Surrogate-model predictions

[ML-estimated r²SCAN+rVV10] tetragonal CuGaSe2(110)/perovskite NdRhO3(100) interface: separation work = 1.36 J/m²